Surrogate-model predictions for known or invented materials:

With ML-r²SCAN+rVV10, we obtain for Ba₈MgSb₆ (P4/nmm) (remark: without LO-TO splitting) a highest zone-center phonon frequency of 205 cm⁻¹.
Calculations on Na₂InSbS₄ (R3̄m) with ML-r²SCAN+rVV10 (remark: without LO-TO splitting) yield a highest zone-center phonon frequency of 290 cm⁻¹.